Tl7Au3Te2 (P2) by ML-G0W0 with spin-orbit coupling → predicted energy gap 0.44 eV
SrMnCoAs$_2$ (I$\bar{4}$m2, #119), (111) facet by ML-RPBE → O adsorption energy (RPBE) -0.04 eV